Estimated by a model fitted to DFT

ML-HSE06 run on h-BN, Lu_B-Ni_i complex finished: binding energy (neutral defects, positive if bound) = 1.12 eV
ML-predicted HSE06 run on monoclinic ZrO2 (P21/c), interstitial C next to interstitial H finished: binding energy (C_i^0 + H_i^1+ → (C_i-H_i)^1+, positive if bound) = 0.84 eV